Machine-learning estimates, not calculations

monoclinic ZrO2, sulfur replacing an oxygen atom next to a titanium atom occupying a zirconium site | estimated HSE06 (remark: shallow levels aren't counted) | ε(+2/0) above the valence band maximum 2.02 eV
4H-SiC, In on C's site next to O on Si's site | ML-predicted HSE06 | fixed-charge binding energy (q = 0) 3.23 eV